These calculated values have been blurred a little, so none is exact

bixbyite Y2O3, one Si atom in place of a host Y atom next to Hf occupying one Y site / approximate HSE06 / transition level above valence band (-1/-2) 5.49 eV
silicon, complex of a single Zn atom replacing Si and a single As atom replacing Si at nearest-neighbour separation / approximate HSE06 / fixed-charge binding energy for As_Si(+1) + Zn_Si(-1) → As_Si–Zn_Si(0) 1.2 eV
Hf0.5Zr0.5O2 in hafnia's polar orthorhombic form, with Hf and Zr in alternate (001) planes, complex of C on the O sublattice and substitutional Mg on the Hf site at nearest-neighbour separation / approximate HSE06 / transition level above valence band (-2/-4) 3.82 eV
monoclinic ZrO2, vacant O site directly beside Cl occupying one O site / approximate HSE06 (remark: Cl_O–v_O(+5) may not be converged; the host may rearrange around Cl_O(+3)) / binding energy (attraction positive) for Cl_O(+3) + v_O(+2) → Cl_O–v_O(+5) -0.16 eV
4H-SiC, S-on-C substitution as a nearest neighbour of Ti on the Si sublattice / approximate HSE06 / (+2/+1) level measured from the valence band maximum 1.78 eV
HfO2 (Pca21), Ta_Hf substitutional defect and La on the Hf sublattice on neighbouring sites / approximate HSE06 / defect-pair binding energy for La_Hf(-1) + Ta_Hf(-2) → La_Hf–Ta_Hf(-3) -0.4 eV
α-Al2O3, C replacing an Al atom paired with a Cl atom occupying an O site / approximate HSE06 (remark: C_Al–Cl_O(-3) has rearranged away from the named sites; C_Al–Cl_O(-4) can rearrange into a lower defect; C_Al–Cl_O(-4) has rearranged away from the named sites; C_Al–Cl_O(-4) may not be converged; C_Al–Cl_O can rearrange into a lower defect) / E(-3/-4) − E_VBM 6.5 eV
wurtzite AlN, Be substituting Al and migrating via a Al vacancy in charge state -4 / approximate HSE06 (remark: The guest and the vacancy have formal charges of one sign, so they may repel, and be kept together only by the definition) / kinetic barrier to long-range diffusion (within the (0 0 1) plane) 2.01 eV
wurtzite GaN (P63mc), Be on Ga's site next to Be on Ga's site / approximate HSE06 / thermodynamic -1/-2 level above the valence band 1.25 eV
β-Ga2O3, Mg-on-Ga substitution and one H atom in an interstitial position side by side / approximate HSE06 / E_B (neutral) 4.37 eV
diamond, S substituting for C beside substitutional As on the C sublattice / approximate HSE06 (remark: As_C–S_C(0) has rearranged away from the named sites; the host may rearrange around As_C–S_C(0)) / binding energy (positive if they attract) (As_C(0) + S_C(0) → As_C–S_C(0)) 2.9 eV